Machine-learning estimates for possibly hypothetical materials (not simulated directly).

ML-r²SCAN run on AgHg2GaTe4 in #121 finished: electronic part of the relative permittivity at the r²SCAN level = 12.7
ML-HSE06 run on CaFe2O4-type SrSc2O4 (100) surface, from the bulk band edges finished: ionization potential (IP) = 4.69 eV
ML-r2SCAN+rVV10 with HSE06 band edges run on Mg3HgTe4 in P-43m, Li on Hg's site (remark: further charges may be stable) finished: acceptor level (-/0) above E_v = 0.33 eV
ML-HSE06 run on V2Zn3PtO10 in P321 finished: predicted band gap = 3.32 eV